{"formula": "crystalline Mo3TaN4 on amorphous Al2O3 with 2 O/nm² between them", "xc": "ML-r2SCAN", "remark": "a learned potential made the glass", "unrelaxed W_sep [J/m2]": 2.77}